Machine-learned estimates follow: all values approximate what the named method would give, and none is a calculation or measurement. Some random noise has been added.

Our ML-estimated DFT (r2SCAN) estimate of the work of separation (relaxed, with the impurity staying on whichever surface gives the lower energy) for Ta(110) deposited over 0.23 ML of Cr on baddeleyite-type HfO2(001) (remark: not checked against measurements) is about 1.9 J/m^2.
Question: For the Li(110)/AlN(11-20) boundary decorated with F at 1.08 monolayer coverage (remark: this method failed its lab check), what is the work of separation (relaxed, with the impurity staying on whichever surface gives the lower energy) in ML-estimated r²SCAN+rVV10? Answer: about 2.4 J/m^2.
The ML-estimated DFT (r2SCAN) prediction for the interfacial work of separation of the Al3Sc(111)/Ti-terminated TiB2(0001) junction incorporating 9.7 atoms/nm² of Cl (remark: not checked against measurements) is 0.2 J/m^2.
For a system consisting of the Pt(001)/Pd2Si(11-21) boundary decorated with B at an areal density of 8.5 nm^-2 (remark: not checked against measurements), the ML-estimated DFT (r2SCAN) film-substrate work of separation (including relaxation, with the impurity remaining on the surface where it is more stable) is 2.0 J/m^2.
Method: ML-estimated DFT (r2SCAN); property: relaxed adhesion energy (work per area to split the interface, minimized over which surface keeps the impurity); structure: Ni(111)/corundum-type Ga2O3(0001) with B at an areal density of 6.2 nm^-2 between film and substrate (remark: not checked against measurements); value: about 3.42 J/m^2.
ML-estimated DFT (r2SCAN) puts the work of separation for Sb(0001) on SrF2(111) with 10.8 atoms of C per square nanometre trapped beneath the film (remark: not checked against measurements) at 0.0 J/m^2.
Applied to Pd(111) bonded to MgAl2O4(001) with a sheet density of 2.3e14 O atoms per cm² in between (remark: not checked against measurements), ML-estimated DFT (r2SCAN) gives the work of separation after relaxation as about 0.6 J/m^2.
The relaxed interfacial work of separation obtained with ML-estimated DFT (r2SCAN) for the Al(111)-on-Ti-terminated TiB2(0001) interface carrying 5.4 B atoms per square nanometre (remark: not checked against measurements) is 3.46 J/m^2.
Going by ML-estimated DFT (r2SCAN), the relaxed work of separation for a film of Sn(100) on Mo2B(101) with B at a dose of 1.1e15 cm^-2 at the interface (remark: not checked against measurements) should be 1.2 J/m^2.
Property: relaxed separation work; system: Ag(111) deposited over a sheet density of 7.0e14 Cl atoms per cm² on tetragonal zirconia-type ZrO2(001) (remark: not checked against measurements); ML-estimated DFT (r2SCAN) value: about 0.2 J/m^2.
We consider Sn(100) on B-terminated ScB2(0001) with F impurities at 1.4e15 cm⁻² where the two meet (remark: not checked against measurements), for which the ML-estimated DFT (r2SCAN) interfacial work of separation (both surfaces relaxed, impurity retained by the one that binds it more strongly) is 0.6 J/m^2.
Note on a film of Sn(100) on LiNbO3(11-20) with B at a coverage of 0.92 ML at the interface (remark: this method failed a lab check: a work of adhesion's change between two substrates): film-substrate work of separation (including relaxation, with the impurity remaining on the surface where it is more stable) with ML-estimated r²SCAN+rVV10 is 0.81 J/m^2.
Here the relaxed work of separation (cost per unit area of detaching the film, with the impurity on the more favourable face) for a film of Ti(0001) on VSi-terminated V3Si(001) with a sheet density of 7.3e14 S atoms per cm² at the interface (remark: not checked against measurements) is given by ML-estimated DFT (r2SCAN) as 1.87 J/m^2.
System: RuAl(110) on NiGe(011) with S at an areal density of 10.5 nm^-2 trapped beneath the film (remark: not checked against measurements); functional: ML-estimated DFT (r2SCAN); work of adhesion (energy per area to part the interface into relaxed surfaces, leaving the impurity where the energy is lower): 0.4 J/m^2.
With the ML-estimated DFT (r2SCAN) functional, the relaxed adhesion energy (work per area to split the interface, minimized over which surface keeps the impurity) for an interface holding 8.6 Cl atoms per square nanometre between Os(0001) and BeO(11-20) (remark: not checked against measurements) works out to about 0.1 J/m^2.
In this work, the relaxed work of separation (impurity left on the energetically preferred surface) for the interface between CuAu(101) and YOF(0001) containing an amount of H equivalent to 0.89 ML (remark: not checked against measurements) at the ML-estimated DFT (r2SCAN) level is 0.17 J/m^2.
Result for the Bi(0001)/Mo2N(100) junction incorporating a sheet density of 3.0e14 N atoms per cm² (remark: not checked against measurements), ML-estimated DFT (r2SCAN) level, relaxed work of separation (cost per unit area of detaching the film, with the impurity on the more favourable face): about 0.19 J/m^2.
System: the Os(0001)/C-terminated WC(0001) interface after the addition of an amount of P equivalent to 0.62 ML (remark: not checked against measurements); functional: ML-estimated DFT (r2SCAN); relaxed interfacial work of separation: 2.1 J/m^2.
